Ba₃MgTi₄O₁₂ in I4mm, V_O migration, ion charge: -2, path: the easiest / ML-HSE06 on a learned potential's paths / activation barrier for hopping 0.54 eV
La3Cu2Sn in Cmmm, La migration by the vacancy mechanism, path: the easiest / ML-r2SCAN on a learned potential's paths / activation barrier for hopping 0.47 eV
Fe5Pd6Pt in Immm, Pt migration by the vacancy mechanism, path: the easiest / ML-r2SCAN on a learned potential's paths / activation barrier for hopping 1.70 eV
BaCH₄ in Pnma, migration of the carbon interstitial, path: the easiest / ML-HSE06 on a learned potential's paths / activation barrier for hopping 0.65 eV
Be₂MgO₃ in I4̄2m, V_Mg migration, ion charge: 2, path: the easiest / ML-r2SCAN on a learned potential's paths / activation barrier for hopping 0.91 eV
CoHf₂O₅ in Cmcm, V_Co migration, ion charge: 1, path: the easiest / ML-HSE06 on a learned potential's paths / activation barrier for hopping 1.28 eV
VO2(IO3) in P2, V migration by the interstitial mechanism, charge: 2, path: the easiest / ML-r2SCAN on a learned potential's paths / activation barrier for hopping 1.42 eV
PdNb₂O₆ in C2/c, V_Pd migration, ion charge: 2, path: the easiest / ML-r2SCAN on a learned potential's paths / activation barrier for hopping 1.64 eV
Y₂WO₆ in P2₁2₁2₁, migration of the yttrium interstitial, ion charge: 2, path: the easiest / ML-HSE06 on a learned potential's paths / activation barrier for hopping 0.90 eV
Y₄Zn₂S in C2/m, V_S migration, path: the easiest / ML-r2SCAN on a learned potential's paths / activation barrier for hopping 2.36 eV
MnP₂ in P2₁/c, V_Mn migration, ion charge: 2, path: the easiest / ML-r2SCAN on a learned potential's paths / activation barrier for hopping 2.71 eV
Li3AuO2 in P42/mnm, Au migration by the vacancy mechanism, charge: 2, path: the easiest / ML-HSE06 on a learned potential's paths / activation barrier for hopping 1.01 eV
KThSe₂F in P2₁/m, migration of the fluorine interstitial, ion charge: -1, path: the easiest / ML-r2SCAN+rVV10 on a learned potential's paths / activation barrier for hopping 0.52 eV
ordered CaHf₀.₇₅Ti₀.₂₅O₃ in I4mm, V_Ca migration, ion charge: 2, path: the easiest / ML-r2SCAN on a learned potential's paths / activation barrier for hopping 1.91 eV
Ca₈CGe₇ in Fm3̄m, V_Ge migration, path: the easiest / ML-r2SCAN on a learned potential's paths / activation barrier for hopping 1.35 eV
BeAs₂ in C2/c, migration of the beryllium interstitial, ion charge: 2, path: the easiest / ML-HSE06 on a learned potential's paths / activation barrier for hopping 0.48 eV